In place of calculations or measurements, all entries below give a machine-learned model's estimate of what the named method would yield. Some random noise has been added.

With the estimated r2SCAN meta-GGA functional, the relaxed separation work (lower of the values for leaving the impurity on the film or on the substrate) for a layer of V(110) on a substrate of La2SiO5(-101) with 0.17 ML of B sandwiched between them (remark: not checked against measurements) works out to 1.5 J/m^2.
The estimated r2SCAN meta-GGA value of the impurity-modified work of separation for Al3Sc(111) on rock salt-type TaN(001) with an amount of H equivalent to 0.55 ML trapped beneath the film (remark: not checked against measurements) is about 1.1 J/m^2.
When the interface between Ag(001) and MoO2(100) containing 9.1 atoms/nm² of C (remark: this method has passed no lab check, and failed one on pairs that react) is treated with estimated r²SCAN+rVV10, the work of separation (relaxed separated slabs minus the joined interface, per unit area, with the impurity on its preferred side) is about 1.2 J/m^2.
The estimated r2SCAN meta-GGA data give the interfacial work of separation for the Ta(110)/Ti5Si3(10-10) stack with an amount of Cr equivalent to 1 ML between the layers (remark: not checked against measurements) as 4.4 J/m^2.
Note on the interface between Ga(010) and CaTiO3(001) containing 2.4e14 O atoms per square centimetre (remark: not checked against measurements): separation energy per unit area (after relaxation, impurity kept on the side that minimizes the energy) with estimated r2SCAN meta-GGA is 0.9 J/m^2.
What does estimated r2SCAN meta-GGA give for the work of separation after relaxation of the Al3Sc(111)/TiSi(001) stack with C at 0.95 monolayer coverage between the layers (remark: not checked against measurements)? 1.9 J/m^2.
The value we adopt for the estimated r2SCAN meta-GGA separation energy per unit area (after relaxation, impurity kept on the side that minimizes the energy) of the Rh(111)/corundum-type In2O3(0001) boundary decorated with 1/2 ML of F (remark: not checked against measurements) is 0.93 J/m^2.
In this work, the relaxed film-substrate work of separation for the Ni(001)/Y2SiO5(001) boundary decorated with Zr at an areal density of 12.4 nm^-2 (remark: this method failed a lab check: a work of adhesion's change between two substrates) at the estimated r²SCAN+rVV10 level is 2.2 J/m^2.
The estimated r2SCAN meta-GGA functional places the film-substrate work of separation (including relaxation, with the impurity remaining on the surface where it is more stable) for the Ta(110)-on-tetragonal zirconia-type HfO2(101) interface carrying 13.4 atoms of Cl per square nanometre (remark: not checked against measurements) at 0.12 J/m^2.
The estimated r²SCAN+rVV10 functional places the relaxed separation work (lower of the values for leaving the impurity on the film or on the substrate) for the Ni(001)/Y2SiO5(-111) junction incorporating Zr at an areal density of 2.6 nm^-2 (remark: this method failed a lab check: a work of adhesion's change between two substrates) at 2.1 J/m^2.
Turning to the Al3Sc(111)/HfSi(210) interface after the addition of 5.7 B atoms per square nanometre (remark: this method has passed no lab check, and failed one on pairs that react), the estimated r²SCAN+rVV10 relaxed work of separation (impurity left on the energetically preferred surface) amounts to 2.7 J/m^2.
The estimated r2SCAN meta-GGA result for the work of separation after relaxation of Ag(111) on B-terminated TiB2(0001) with 1.1e15 B atoms per square centimetre between them (remark: not checked against measurements) is 1.6 J/m^2.
